To the reader: each result here is what a machine-learned model estimates the named functional would give, not a calculation or measurement. Some random noise has been added.

Entry for the Bi-on-Si substitution at the Si(001) face beneath a layer of amorphous Ba0.8La0.2O1.1 (remark: an idealized interface; a learned potential made the glass): ML-estimated r2SCAN segregation energy = about -0.3 eV.
The ML-estimated r2SCAN number for the bulk-to-interface segregation energy of a substitutional Sn atom at the SiGe(110) face beneath a layer of VGe2 (remark: an idealized interface) is about -0.8 eV.
When Nb3Sn on Si(001) with one vanadium atom in an interstitial position at the interface (remark: an idealized interface) is treated with ML-estimated r2SCAN, the segregation energy (energy change on moving the dopant from inside the semiconductor to its most stable interface site) is about -2.8 eV.
The table lists the ML-estimated r2SCAN segregation energy (negative when the best interface site is more stable than a site inside the semiconductor) for an interstitial W atom at the SiGe(110) face beneath a layer of Hf4CuSi4 (remark: an idealized interface) as -2.4 eV.
In the case of the ScSi/Si(111) heterointerface hosting substitutional Sn on the Si site (remark: an idealized interface), the interfacial segregation energy from ML-estimated r2SCAN is about -0.4 eV.
The ML-estimated r2SCAN functional places the interfacial segregation energy (energy at the preferred interface site, taking the semiconductor interior as zero) for the Yb3Si5 (AlB2 type with ordered vacancies)/SiGe(001) heterointerface hosting an interstitial H atom (remark: an idealized interface) at -1.2 eV.
For the Ag interstitial at the interface of SiGe(001) with an overlayer of Hf5Ge3 (remark: an idealized interface), we find the ML-estimated r2SCAN minimum segregation energy (interface minus semiconductor interior, at the most favourable site) to be -2.5 eV.
ML-estimated r2SCAN predicts the bulk-to-interface transfer energy (dopant energy at the best interface site minus that in the semiconductor) for the Zr3Si2 (U3Si2 type)/Ge(110) interface with interstitial Cl (remark: an idealized interface) to be -3.14 eV.
The table lists the ML-estimated r2SCAN best-site segregation energy (interface minus semiconductor interior) for the Ni interstitial where Ta2Si meets Si(001) (remark: an idealized interface) as -1.9 eV.
The value we adopt for the ML-estimated r2SCAN minimum segregation energy (interface minus semiconductor interior, at the most favourable site) of a substitutional Zn atom at the interface of Ge(001) with an overlayer of YGa (remark: an idealized interface) is -1.28 eV.
The ML-estimated r2SCAN data give the energy of segregation (dopant at the optimal interface site minus dopant in the semiconductor) for Ag at an interstitial site sitting between the amorphous La0.8Si0.2O1.6 film and the Si(001) surface (remark: an idealized interface; a learned potential made the glass) as -0.8 eV.
The ML-estimated r2SCAN data give the best-site segregation energy for the Sn_Si substitutional defect at the interface of Si(110) with an overlayer of Zr3Cu4Si2 (remark: an idealized interface) as -0.60 eV.
The ML-estimated r2SCAN prediction for the segregation energy (final minus initial energy as the dopant leaves the semiconductor interior for the best interface site) of F at an interstitial site at the interface of Si(111) with an overlayer of YSb (remark: an idealized interface) is -3.0 eV.
Estimated dopant segregation energy (positive if the dopant prefers the semiconductor interior to every interface site) for In on the Si sublattice at the Si(111) face beneath a layer of AgZn (relaxed from COD 9008800) (remark: an idealized interface) (ML-estimated r2SCAN): about -1.50 eV.
If you need the dopant segregation energy (best interface site relative to the semiconductor interior, negative if the interface is preferred) for an interstitial Nb atom at the boundary between Si(001) and a film of amorphous B0.9Hf0.1O1.55 (remark: an idealized interface; a learned potential made the glass), ML-estimated r2SCAN gives 0.0 eV.
If you need the segregation energy (negative when the best interface site is more stable than a site inside the semiconductor) for Sn at a site normally held by Si at the interface of La5Si3 on Si(001) (remark: an idealized interface), ML-estimated r2SCAN gives about -0.5 eV.
